Machine-learning estimates for real and hypothetical materials (not calculations):

| Formula | Symmetry | Functional | Result |
|---|---|---|---|
| CaSn(SO3)2 | C2/c | ML-HSE06 | ε∞ 3.23 |
| Sr2Ca2N2O9 | P-1 | ML-r²SCAN | ε_elec from r2SCAN 2.89 |
| CsAsSe3 | P21 | ML-r²SCAN | ε_elec from r2SCAN 5.66 |
| silver platinum fluoride (Ag3PtF7) | Cm | ML-HSE06 | ε∞ 3.09 |